Surrogate-model predictions

[surrogate r2SCAN+rVV10] film of In(110) on WC(10-11): work of separation = 2.46 J/m²
[surrogate r2SCAN+rVV10] film of HfRu(110) on IrO2(100): work of separation = 5.23 J/m²
[surrogate r2SCAN+rVV10] film of SmRh(111) on CuS(0001): work of separation = 3.13 J/m²
[surrogate r2SCAN+rVV10] P-6m2 WN(0001) on R-3m Ba3As2O8(0001) (remark: this method failed a lab check: work of separation): work of separation = 0.82 J/m²
[surrogate r2SCAN+rVV10] film of WB2(10-12) on Pt2B(0001): work of separation = 3.63 J/m²
[surrogate r2SCAN+rVV10] film of In(101) on BaMoO4(101) (remark: this method failed a lab check: work of separation): work of separation = 0.42 J/m²
[surrogate r2SCAN+rVV10] film of ZrN(100) on CoSn2(110): work of separation = 1.48 J/m²
[surrogate r2SCAN+rVV10] film of NbP(103) on LaCuO3(01-12): work of separation = 3.39 J/m²
[surrogate r2SCAN+rVV10] film of LuIr2(110) on Ru2Si(010): work of separation = 4.57 J/m²
[surrogate r2SCAN+rVV10] P213 PdGa(100) on Fddd TiSi2(111): work of separation = 1.99 J/m²
[surrogate r2SCAN+rVV10] film of TaP(001) on Cu2ZnSnS4(100) (remark: this method failed a lab check: work of separation): work of separation = 2.6 J/m²
[surrogate r2SCAN+rVV10] Ir(111) on RuB2(210) (ruthenium diboride structure) (remark: this method has passed no lab check, and failed one on pairs that react): work of separation = 4.1 J/m²